crystal & symmetry & method & lowest unscreened intraband plasma energy over electric-field directions [eV] \\
\hline
La$_2$Mg$_4$IrAu & Amm2, #38 & ML-r²SCAN & 2.1 \\
La$_2$HfPt$_3$Si$_4$ & P$\bar{4}$m2, #115 & ML-r²SCAN & 1.3 \\
YInAu & C2/m, #12 & ML-r²SCAN & 3.3 \\
Zr$_2$Mn$_5$Rh$_2$In & P4/mbm, #127 & ML-r²SCAN & 1.8 \\
CaPt$_4$As$_2$ & P4$_2$/mnm, #136 & ML-r²SCAN & 3.1 \\
Sr$_2$NiRu$_3$Ge$_4$ & P$\bar{4}$m2, #115 & ML-r²SCAN & 2.8 \\
PtSi$_2$ZrAg$_2$Au$_2$ & P$\bar{4}$m2, #115 & ML-r²SCAN & 3.7 \\
YZr$_2$Sc$_3$Te$_2$ & R3m, #160 & ML-r2SCAN+rVV10 & 1.5 \\
Ca$_3$In$_2$Zn$_2$P$_4$ & Immm, #71 & ML-r²SCAN & 0.9 \\
CaScZn26InGa7 & R3m & ML-r²SCAN & 4.3 \\
ScFe$_2$Ru$_3$ & P4/mmm, #123 & ML-r²SCAN & 3.4 \\
CaCuZn$_3$ & Cmmm, #65 & ML-r²SCAN & 5.3 \\
Ga$_2$Fe$_5$Sn & Pbam, #55 & ML-r²SCAN & 3.5 \\
BaSr$_5$ZnSn$_3$Ir$_5$ & R$\bar{3}$m, #166 & ML-r²SCAN & 1.5 \\
La$_3$Mg$_2$Pt$_2$AuIn & Amm2, #38 & ML-r²SCAN & 2.5 \\
ScHfGaGe$_3$ & Amm2, #38 & ML-r²SCAN & 4.1 \\
Mg$_3$V & Cmmm, #65 & ML-r²SCAN & 3.0 \\
K$_2$ScPt$_3$Ge$_4$ & P$\bar{4}$m2, #115 & ML-r²SCAN & 2.0 \\
ordered Al$_{0.75}$In$_{0.25}$NiGe$_2$Ir & P4mm, #99 & ML-r²SCAN & 2.2 \\
Bi$_2$Te$_2$As$_6$PdS & Pbcm, #57 & ML-r2SCAN+rVV10 & 1.3 \\
Y$_6$TlSb$_3$O$_3$ & P4/mmm, #123 & ML-r2SCAN+rVV10 & 0.7 \\
ZrTeSe & P3m1, #156 & ML-r²SCAN & 0.6 \\
CaCo$_8$ & I4/mmm, #139 & ML-r²SCAN & 4.2 \\
Sc$_2$Mn$_2$Zn & Immm, #71 & ML-r²SCAN & 2.1 \\
Eu$_3$O$_2$F$_4$ & I4/mmm, #139 & ML-r²SCAN & 0.2 \\
Nb$_{12}$IrAl$_3$ & Pmmm, #47 & ML-r²SCAN & 2.7 \\
CaScGe3 & P63/mmc & ML-r²SCAN & 2.8 \\
Ti$_4$MnCu$_3$ & Amm2, #38 & ML-r²SCAN & 2.2 \\
Ir$_3$PtP$_2$ & P$\bar{4}$m2, #115 & ML-r²SCAN & 5.3 \\
Y$_3$Ga$_4$Ge$_4$ & C2/m, #12 & ML-r²SCAN & 3.0 \\
CaSe$_2$Ni$_2$ & I4/mmm, #139 & ML-r²SCAN & 2.2 \\
YCaZn & Pnma & ML-r²SCAN & 1.9 \\